Estimates for ideal, clean interfaces

Crystal	Theory	Remark	W_sep [J/m²]
Li(110)/B-terminated MgB2(0001)	ML-predicted r2SCAN+rVV10	this method has passed no lab check, and failed one on pairs that react	4.25